Surrogate-model predictions

MgO in Fm-3m, Ti on interstitial sites, q = +3, rock-salt / estimated r2SCAN / migration barrier: 1.51 eV